Machine-learning estimates, not calculations

1. NiAs-type RhTe (10-10)/orthorhombic TlI (111) junction: ML-estimated r²SCAN+rVV10 (remark: this method failed a lab check: work of separation) ideal work of separation 0.29 J/m^2
2. α-Al (111)/monoclinic LuNbO4 (110) junction: ML-estimated r²SCAN+rVV10 (remark: this method failed a lab check: work of separation) ideal work of separation 0.97 J/m^2
3. orthorhombic LaYO3 (001)/monoclinic NdSe2 (100) junction: ML-estimated r²SCAN+rVV10 ideal work of separation 1.15 J/m^2
4. tetragonal Ir3Si (110)/fcc Rh (111) junction: ML-estimated r²SCAN+rVV10 ideal work of separation 5.08 J/m^2
5. orthorhombic CuTe (001)/cubic ZrC (100) junction: ML-estimated r²SCAN+rVV10 ideal work of separation 0.54 J/m^2
6. CsCl-type HoHg (110)/hexagonal Ti (10-11) junction: ML-estimated r²SCAN+rVV10 ideal work of separation 2.92 J/m^2
7. tetragonal TiH2 (112)/rhombohedral Bi2Te3 (0001) junction: ML-estimated r²SCAN+rVV10 (remark: this method failed a lab check: work of separation) ideal work of separation 0.86 J/m^2
8. P6322 Ni3N(11-21) on Fddd TiSi2(001): ML-estimated r²SCAN+rVV10 ideal work of separation 4.22 J/m^2